Rough figures, taken from calculations and perturbed at random

1. β-Si3N4, Ti substituting for Si with C at a site normally held by Si as its nearest neighbour: approximate HSE06 (remark: some electrons of C_Si–Ti_Si(-4) may be the host's own; C_Si–Ti_Si(-4) may not be converged) ε(-3/-4) referenced to the valence band edge 5.74 eV
2. Sc2O3, interstitial Au atom carrying total charge +1, bixbyite: approximate r2SCAN migration energy (in all three dimensions) 1.61 eV
3. hexagonal La2O3, nearest-neighbor pair of Sr replacing a La atom and F on the O site: approximate HSE06 (remark: a level of F_O(0) may be missing) neutral complex dissociation energy 4.77 eV
4. monoclinic Ga2O3, Ca at a site normally held by Ga as a nearest neighbour of a single N atom replacing O: approximate HSE06 association energy for Ca_Ga(-1) + N_O(-1) → Ca_Ga–N_O(-2) -1.08 eV
5. anatase (TiO2), Y replacing a Ti atom next to Y on the Ti site: approximate HSE06 (remark: the host may rearrange around Y_Ti–Y_Ti(+2); the host may rearrange around Y_Ti–Y_Ti(+1)) transition level above valence band (+2/+1) 0.72 eV
6. zinc-blende GaAs, 1NN complex of Ga occupying one As site with a single Mg atom replacing Ga: approximate HSE06 transition level above valence band (0/-1) -0.18 eV
7. C-type Y2O3, Al_Y-Zr_Y complex: approximate HSE06 +2/+1 charge-state transition energy above the VBM 0.66 eV
8. HfO2 in Pca21, substitutional La on the Hf site with the O monovacancy as its nearest neighbour: approximate HSE06 energy gain upon La_Hf(-1) + v_O(+1) → La_Hf–v_O(0) 1.28 eV
9. α-Al2O3 in R-3c, nearest-neighbor pair of substitutional germanium on the aluminum sublattice and a Ga_Al substitution: approximate HSE06 binding energy (positive if they attract) (Fermi level at the valence band's top) 0.07 eV
10. wurtzite AlN in P63mc, first-neighbour pair formed by interstitial H and the Zr-on-Al substitution: approximate HSE06 binding energy (positive if they attract) (Zr_Al(0) + H_i(-1) → Zr_Al–H_i(-1)) 1.19 eV
11. 4H-SiC, Cl on C's site next to Si on C's site: approximate HSE06 binding energy for E_F pinned at the conduction band's bottom -0.27 eV
12. InGaZnO4 in P2/m, substitutional Zn on the Ga site as a nearest neighbour of the Ga vacancy, an ordered alloy: approximate HSE06 (remark: Zn_Ga–v_Ga(+1) can rearrange into a lower defect; the host may rearrange around Zn_Ga–v_Ga(+1); the host may rearrange around Zn_Ga–v_Ga(0)) position of the +1/0 level above the VBM 0.78 eV